# Output of a DFT surrogate for real and hypothetical materials (not simulated directly)

According to ML-r2SCAN+U, ScCrF6 [Fm-3m] has a predicted derivative of the band gap with respect to ln V of -2.0 eV.
At the ML-r2SCAN shifted to the HSE06 gap level, LiAgRhF5 [C2/c] shows an α at 589 nm (direct transitions only) of 0 per μm.
According to ML-r2SCAN, Al2 H2 O6 Si1 [C2/c] has a frequency of the highest longitudinal optical (LO) mode at the Γ point of 3736 cm-1.
According to ML-r2SCAN, NaCd(TiO3)(OH) [Pc] (at 300 K) has a lattice thermal conductivity of a polycrystal with 100 nm grains of 2.0 W/m·K.
At the ML-r2SCAN level, Ag4 Pd1 Se4 [I-42m] shows an optical absorption per unit volume of a small spherical particle in water between 700 and 1350 nm of 10 μm²/μm³.
According to ML-r2SCAN, B4 Ir7 La6 Rh11 [Pmmn] has an optical absorption per unit volume of a small spherical particle in water between 700 and 1350 nm of 4.2 μm²/μm³.
According to ML-r2SCAN+rVV10, As1 In3 Se3 [Cm] (evaluated at temperature T = 300 K) has a κ_lat (c axis) of 1.7 W/m·K.
At the ML-r2SCAN+rVV10 level, Br2 Cs1 H2 Rb3 S2 [R-3m] shows a cohesive energy per atom of 3.0 eV per atom.
At the ML-r2SCAN level, Fe4 Mn3 Sb4 Ta1 [P-43m] shows a cohesive energy per atom of 3.9 eV per atom.
At the ML-r2SCAN level, MgTiPt2Cu2Al2 [P-4m2] shows a hyperbolic bandwidth of 0.00 eV.
At the ML-r2SCAN level, Ta5Al2Sb [Fmmm] shows an unscreened intraband plasma energy of 2.8 eV.
At the ML-r2SCAN level, Ca3 O5 Si1 [I4/mcm] shows a highest polar LO phonon frequency of 1017 cm-1.
At the ML-HSE06, on the structure from r2SCAN+U, of the electrons alone, at long wavelengths level, Bi25 O39 Y1 [P1] shows a refr. index of 2.3.
At the ML-r2SCAN level, BaIr2Zn2B [P4/mmm] shows a plasma frequency along the direction where it is highest of 3.9 eV.
At the ML-r2SCAN level, Mo4 Nb5 U2 [C2/m] shows a total density of states (TDOS) at EF of 0.9 per eV per atom.
According to ML-r2SCAN+rVV10, Pm-3m LuMg(110) on Fm-3m BaO(100) has a potential step due to the interface dipole of 3.1 eV.
At the ML-r2SCAN level, Cu2 Sr1 Zn3 [P6/mmm] shows a cohesive energy per atom of 2.5 eV per atom.
At the ML-r2SCAN level, Sr2NiCuN [P4/mmm] shows a resistivity–mean free path product along the best axis of 13 ×10⁻¹⁶ Ω m².
According to ML-r2SCAN+rVV10, Tl2SiO3 [C2/m] has a F_vib including zero-point energy at 100 K of 56 meV atom⁻¹.
According to ML-r2SCAN+rVV10, non-crystalline Zr0.59Sn0.35In0.06O1.97 (remark: a learned potential made the glass) has a bond length averaged over all bonds of 2.12 Å.
According to ML-r2SCAN, Al1 Au4 In5 [C2/m] has an unscreened intraband plasma energy of 6.4 eV.
According to ML-r2SCAN+rVV10, I41/a CaZnF4(001) on R-3m NaYS2(10-14) has a minimum distance across the interface d_min of 2.2 Å.
At the ML-r2SCAN+U level, Ba1 Cr4 Mg3 Mn4 O16 [Cmmm] shows a maximum local magnetic moment of 3.4 μ_B.
At the ML-r2SCAN level, Ge1 O4 Rh4 S3 Se1 [F-43m] shows a ∂Eg/∂p of 10 meV/GPa.